| Formula | Symmetry | Functional | Result |
|---|---|---|---|
| AlAs0.125P0.375Sb0.5–MgSe heterointerface, coherently strained to (001)-oriented In0.5Al0.5As | - | ML-HSE06 with spin–orbit coupling | predicted second layer's gap 3.55 eV |
| MgAs4P10 | #44 | ML-r2SCAN shifted to the HSE06 gap | onset of direct absorption at 1 per μm 1.77 eV |